Estimates, from a fitted model

ML-estimated highest optical phonon frequency [cm⁻¹]
KSrFeO₃ = 649
Rb2SCl6 = 384
Pb₀.₄Sn₀.₄In₀.₂La₀.₁Te₀.₉ = 138
RhAl₂ = 383
Ge₀.₉Sb₀.₁ = 271
K₂CoC₂ = 1707
RbGdNb₂O₇ = 909
orthorhombic InS₀.₉₈Se₀.₀₂ (Cmcm, orthorhombic) = 310
SGe₂ = 325
Ba₀.₁Eu₀.₉O = 279
orthorhombic K₃SiO₄ (Cmc2₁, orthorhombic) = 955
VGaO₄ = 990
Hf₄Cd₅S₁₃ = 352
CsAlH₄ = 1809
Eu₂Mn₇NiB₄O₁₈ = 1141
Ir₂MgZnO₆ = 687